Predictions of a model fitted to DFT for possibly hypothetical materials.

Formula & Symmetry & Theory & Workfunction [eV] \\
\hline
orthorhombic IrCuGa$_2$ (001) surface & Cmme, no. 67 & ML-r2SCAN & 4.62 \\